Machine-learning estimates for materials that may not exist (not calculations):

According to ML-r2SCAN+rVV10 with HSE06 band edges, Cu<sub>3</sub>Au (111) on top of WO<sub>3</sub> (−101) has a φ<sub>Bn</sub> of 0.0 eV.

According to ML-hybrid DFT (HSE06), a (101)-oriented surface of Sr<sub>2</sub>BeSe<sub>3</sub> (Pnma, No. 62) (from the bulk band edges) has an E<sub>vac</sub> − E<sub>VBM</sub> of 4.8 eV.

According to ML-r2SCAN on a learned potential's paths, Sc vacancy migration in ScBiO<sub>3</sub> (Pnma, No. 62) (ion charge: 3, path: the easiest) has a barrier height for migration of 2.8 eV.

At the ML-DFT (r2SCAN) level, Zn<sub>3</sub>Cu<sub>6</sub>Ge<sub>2</sub>TeS<sub>12</sub> (C2/m, No. 12) shows an average LTC at room temperature excluding isotope scattering, from r2SCAN Boltzmann transport calculations of 4 W/mK.

At the ML-DFT (r2SCAN) level, Sr<sub>5</sub>TiCuTeO<sub>11</sub> (Amm2, No. 38) shows a high-frequency dielectric constant ε<sub>∞</sub> (r2SCAN) of 4.2.

According to ML-hybrid DFT (HSE06), a (001)-oriented surface of SrCu<sub>2</sub>O<sub>2</sub> (I4<sub>1</sub>/amd, No. 141) (from the bulk band edges) has an E<sub>vac</sub> − E<sub>VBM</sub> of 4.4 eV.

According to ML-r2SCAN with HSE06 band edges, the 6H-SiC (000-1)/Mo<sub>3</sub>Ge interface (remark: this method failed a lab check) has a φ<sub>Bn</sub> of 1.3 eV.

According to ML-r2SCAN+rVV10, InSe monolayer contacted by Os (0001) has a rigid work of separation of 2.1 J/m^2.

At the ML-r2SCAN+U and HSE06 level, Mg<sub>2</sub>Fe<sub>6</sub>Si<sub>2</sub>Sn<sub>3</sub>O<sub>21</sub> (Pm-3m, No. 221) shows a static dielectric constant of 15.

At the ML-DFT (r2SCAN) level, Sr<sub>3</sub>SiC<sub>2</sub>O<sub>4</sub> (Fm-3m, No. 225) shows an electron effective mass of 0.9 mₑ.

According to ML-r2SCAN+rVV10, a (001)-oriented surface of Tl<sub>5</sub>PS<sub>4</sub>F<sub>2</sub> (Amm2, No. 38) has a surface formation energy of 0.3 J/m^2.

According to ML-r2SCAN+rVV10, BaAgCuSe<sub>2</sub> (Cmme, No. 67) has an E<sub>f</sub> of -1.0 eV atom⁻¹.